ML estimates (not calculations).

compound; symmetry; method; result
AsGdGe22O48; Cmm2; ML-HSE06; estimated band gap 3.6 eV
Br-doped Ag at 750 K; -; ML-r2SCAN; Gibbs free energy of grain boundary segregation -0.5 eV